compound & space group & functional & cell volume per atom [A^3/atom] \\
\hline
Cu$_3$Ge$_2$Ti(PO$_4$)$_6$ & P1 & ML-r2SCAN+U & 12.1 \\